# Estimates from a network trained on simulations for real and hypothetical materials (not simulated directly)

- a-Sb$_{6}$Ge$_{4}$Se$_{84}$Te$_{6}$: ML-r2SCAN+rVV10 (remark: a learned potential made the glass) formation energy 0.03 eV/atom
- amorphous Al69Si18Mg13 oxide: ML-r2SCAN+rVV10 (remark: a learned potential made the glass) formation energy -3.14 eV/atom
- amorphous 27.8B$_{2}$O$_{3}$–49.6CaO–22.6Al$_{2}$O$_{3}$ (mol%): ML-r2SCAN+rVV10 (remark: a learned potential made the glass) formation energy -3.06 eV/atom
- amorphous Si55Sr30Na15 oxide: ML-r2SCAN+rVV10 (remark: a learned potential made the glass) formation energy -3.05 eV/atom
- amorphous Fe61B29Si10: ML-r2SCAN (remark: a learned potential made the glass) formation energy -0.05 eV/atom
- a-Si$_{0.68}$Y$_{0.19}$Al$_{0.13}$O$_{0.772}$N$_{0.712}$: ML-r2SCAN+rVV10 (remark: a learned potential made the glass) formation energy -2.21 eV/atom
- a-Ag$_{26}$Te$_{74}$: ML-r2SCAN+rVV10 (remark: a learned potential made the glass) formation energy 0.06 eV/atom
- amorphous Sb nitride: ML-r2SCAN+rVV10 (remark: a learned potential made the glass) formation energy 0.07 eV/atom